formula & symmetry & case & functional & result \\
\hline
CoNaTeS & P-1, No. 2 & neutral vacancy on the Te sublattice (V$_{\mathrm{Te}}$), Te-rich limit & ML-r2SCAN+rVV10 & ΔE$_{f}$ 1.87 eV \\
TaNpBa$_{2}$O$_{6}$ & C2/m, No. 12 & - & ML-r²SCAN & bulk modulus B 135 GPa \\
rhombohedral LaAlO$_{3}$(10-14)/cubic InP(110) junction & - & - & ML-r2SCAN+rVV10 with HSE06 band edges & valence band offset (film relative to the substrate) -2.89 eV \\
Mg$_{3}$B$_{2}$N$_{4}$ & C2/c, No. 15 & - & ML-r²SCAN & static dielectric constant ε$_{0}$ 9.8 \\